# Estimates from a network trained on simulations for materials that may not exist (not first-principles results)

[ML-HSE06 + SOC] Al0.9375Ga0.0625Sb/indium arsenide interface on a (110) In0.3125Ga0.6875Sb substrate (remark: this method failed a lab check): valence band offset of Al0.9375Ga0.0625Sb with respect to InAs = 0.14 eV